Fd-3m Si(111)/P4/nmm SrTiN2(001) by ML-r²SCAN+rVV10 with HSE06 band edges => barrier height for holes going from Si to SrTiN2 0.53 eV